The numbers that follow are not calculations or measurements: all are machine-learned estimates of what the specified method would give. Some random noise has been added.

As for a vacancy left by a missing Sc atom in Sc2O3 after capturing the Li_i defect (remark: all defects neutral), the binding energy with estimated HSE06 comes out at about 6.1 eV.
The estimated HSE06 prediction for the neutral-state binding energy of an extra Mn atom between lattice sites in the first coordination shell of Ti at a site normally held by Y in bixbyite Y2O3 is 1.2 eV.
Our estimated HSE06 estimate of the binding energy (cost of moving the two defects far apart, all species neutral) for a single O vacancy and the P-on-O substitution on neighbouring sites in SnO2 (P42/mnm) is 2.2 eV.
System: one Sc atom in place of a host Ga atom adjacent to Ge at a site normally held by Ga in zinc-blende GaAs; functional: estimated HSE06; binding energy (energy released when two neutral defects form a neutral pair): 0.3 eV.
Based on estimated HSE06, the pair binding energy (neutral charge states, negative if unbound) for the first-neighbour pair formed by one W atom in an interstitial position and F at an interstitial site in bulk 2H-WSe2 is estimated at about 2.0 eV.
For SiO2 containing Nb at an interstitial site and N on the O sublattice as nearest neighbours, we find the estimated HSE06 neutral-state binding energy to be 6.12 eV.
Estimated HSE06 puts the binding energy for a defect pair in InP with one Hf atom in an interstitial position next to Mg substituting for In (remark: all defects neutral) at 2.1 eV.
The short answer is that the estimated HSE06 binding energy (energy released when two neutral defects form a neutral pair) for the Cu_i defect and the Ni interstitial in adjacent positions in the AlAs lattice is 0.72 eV.
